Estimates, from a fitted model

ML-estimated total thermal conductivity [W/m·K]:
In0.5Sn0.5Te = 0.77
LiSnCl3 = 0.70
CeNiP = 3.32
BiH2SBr3 = 0.55
IrPd2Au4F19 = 1.48
Sr3Ir2Se7 = 1.28
Fe2W0.92S0.08O4 = 2.78
In2Si [No. 225] = 43.7
Sb2Ir2O7 = 9.5
MnAsS3 = 2.80
Cs4NaGa2AgF12 = 0.74
Nb4GeTe4 = 1.21
Ho1.93Ni0.07O3 = 6.2
Gd5Si1.61Ge2.39 = 1.73
Sr3Mn2H12S3O22 = 1.33
ordered Sn0.5Ge0.5CdP2 [No. 82] = 6.5
LiTl2I3 [No. 148] = 0.283
Sr3ZrBi6Se14 = 0.54
MoSN4 [No. 65] = 7.2
Nb2HgS6 = 2.32
Ca4GdTl3O10 = 1.70
Ag9BS6 = 0.308
Ta6Mn9FeO25 = 2.69
KPrMnO3 = 2.22
Fe0.47Co0.53S = 4.71
Nd3Tb5O12 = 2.47
Sr4SmB3O10 = 1.43
CoSi3 = 21.6
La0.01Yb0.99VO4 [No. 141] = 4.34
CsMgBi = 1.97
Li2ZrSeO6 = 3.56
Cd0.1Hg0.9Te = 0.93